Pca2<sub>1</sub> HfO<sub>2</sub>(210) on a P4/mmm CuAu(001) substrate; ML-r2SCAN+rVV10 (remark: this method failed a lab check); work of separation 1.78 J/m2
Fm-3m KCl(110) on a Fd-3m Co<sub>3</sub>O<sub>4</sub>(100) substrate; ML-r2SCAN+rVV10 (remark: this method failed a lab check); work of separation 0.88 J/m2
Fm-3m CeO<sub>2</sub>(110) on a Pnma CaSnO<sub>3</sub>(100) substrate; ML-r2SCAN+rVV10 (remark: this method failed a lab check); work of separation 1.35 J/m2
Pbca HfO<sub>2</sub>(001) on a Pm-3m Cu<sub>3</sub>Au(100) substrate; ML-r2SCAN+rVV10 (remark: this method failed a lab check); work of separation 1.64 J/m2
I-43d Cu<sub>15</sub>Si<sub>4</sub>(110) on a F-43m GaP(110) substrate; ML-r2SCAN+rVV10 (remark: this method failed a lab check); work of separation 1.73 J/m2
F-43m BeS(110) on an I-4 ZnIn<sub>2</sub>Te<sub>4</sub>(100) substrate; ML-r2SCAN+rVV10 (remark: this method failed a lab check); work of separation 0.12 J/m2
Fd-3m ScNi<sub>2</sub>(100) on a Cmc2<sub>1</sub> Ca<sub>3</sub>Ti<sub>2</sub>O<sub>7</sub>(110) substrate; ML-r2SCAN+rVV10 (remark: this method failed a lab check); work of separation 2.16 J/m2
I4/mmm In(101) on a P6/mmm LaGa<sub>2</sub>(10-11) substrate; ML-r2SCAN+rVV10 (remark: this method failed a lab check); work of separation 1.48 J/m2
Pnma PdSi(111) on a Pna2<sub>1</sub> BeSiN<sub>2</sub>(010) substrate; ML-r2SCAN+rVV10 (remark: this method failed a lab check); work of separation 2.03 J/m2
P-4m2 Si<sub>3</sub>Ge(110) [diamond structure (100)] on a Pnma CsPbBr<sub>3</sub>(010) substrate; ML-r2SCAN+rVV10 (remark: this method failed a lab check); work of separation 0.88 J/m2
P6/mmm TiB2(10-11) on R3m InSe(0001); ML-r2SCAN+rVV10 (remark: this method failed a lab check); work of separation 0.55 J/m2
Pm-3m VTc(111) on Fm-3m TaN(100), fit 2; ML-r2SCAN+rVV10 (remark: this method failed a lab check); work of separation 4.13 J/m2
Pm-3n W(100) on a P4mm PbTiO<sub>3</sub>(100) substrate; ML-r2SCAN+rVV10 (remark: this method failed a lab check); work of separation 2.78 J/m2
Fd-3m Si(111) on I4/m Ba2CaWO6(001); ML-r2SCAN+rVV10 (remark: this method failed a lab check); work of separation 1.79 J/m2
P6<sub>3</sub>/mmc Ru(10-10) on an I-42m Cu<sub>2</sub>CdSnTe<sub>4</sub>(001) substrate; ML-r2SCAN+rVV10 (remark: this method failed a lab check); work of separation 2.44 J/m2
Pnma BiCuS<sub>2</sub>(001) on a R-3m KLaO<sub>2</sub>(0001) substrate; ML-r2SCAN+rVV10 (remark: this method failed a lab check); work of separation 0.35 J/m2
P6/mmm ScB<sub>2</sub>(10-11) on a Pmn2<sub>1</sub> Te<sub>2</sub>SO<sub>7</sub>(010) substrate; ML-r2SCAN+rVV10 (remark: this method failed a lab check); work of separation 1.01 J/m2
P63mc BeO(10-10) on I4/mmm PbF4(001); ML-r2SCAN+rVV10 (remark: this method failed a lab check); work of separation 0.83 J/m2
Fm-3m CdF<sub>2</sub>(111) on a Pa-3 SrN<sub>2</sub>O<sub>6</sub>(100) substrate; ML-r2SCAN+rVV10 (remark: this method failed a lab check); work of separation 0.51 J/m2
R-3m Sr<sub>2</sub>NI(10-11) on a Fm-3m PbTe(100) substrate; ML-r2SCAN+rVV10 (remark: this method failed a lab check); work of separation 0.40 J/m2
P-31c Ti<sub>6</sub>O(10-10) on a Pm-3m LaB<sub>6</sub>(111) substrate; ML-r2SCAN+rVV10 (remark: this method failed a lab check); work of separation 3.12 J/m2
Pnma LaGaO<sub>3</sub>(100) on an I4/mmm Ba<sub>2</sub>SnO<sub>4</sub>(001) substrate; ML-r2SCAN+rVV10 (remark: this method failed a lab check); work of separation 0.79 J/m2
P4/nmm SnO(001) on a C2/c Bi<sub>2</sub>Ti<sub>4</sub>O<sub>11</sub>(100) substrate; ML-r2SCAN+rVV10 (remark: this method failed a lab check); work of separation 0.22 J/m2
Fm-3m Li2O(111) on R-3m MgB9N(0001); ML-r2SCAN+rVV10 (remark: this method failed a lab check); work of separation 0.91 J/m2
I4/m Nb5Te4(110) on Pm-3m SrTiO3(100); ML-r2SCAN+rVV10 (remark: this method failed a lab check); work of separation 0.72 J/m2
Fddd SrN<sub>6</sub>(001) on a P6<sub>3</sub>/mmc WSe<sub>2</sub>(0001) substrate; ML-r2SCAN+rVV10 (remark: this method failed a lab check); work of separation 0.21 J/m2
P-3m1 ZrS<sub>2</sub>(0001) on a Fm-3m Cu(110) substrate; ML-r2SCAN+rVV10 (remark: this method failed a lab check); work of separation 1.31 J/m2
Cmcm ScGe<sub>2</sub>(010) on a Cmc2<sub>1</sub> BaMgF<sub>4</sub>(010) substrate; ML-r2SCAN+rVV10 (remark: this method failed a lab check); work of separation 0.66 J/m2
Pnma LaLuO<sub>3</sub>(100) on a P4/mbm YB<sub>4</sub>(100) substrate; ML-r2SCAN+rVV10 (remark: this method failed a lab check); work of separation 2.06 J/m2
P63/mmc Ti2AlC(0001) on P63mc InN(10-10); ML-r2SCAN+rVV10 (remark: this method failed a lab check); work of separation 4.28 J/m2
Fm-3m MgO(100) on a Cm AlGa<sub>3</sub>N<sub>4</sub>(010) [wurtzite (11-20)] substrate; ML-r2SCAN+rVV10 (remark: this method failed a lab check); work of separation 1.42 J/m2
Pm-3m CsCl(110) on an I4/mmm TaNi<sub>2</sub>(112) substrate; ML-r2SCAN+rVV10 (remark: this method failed a lab check); work of separation 1.00 J/m2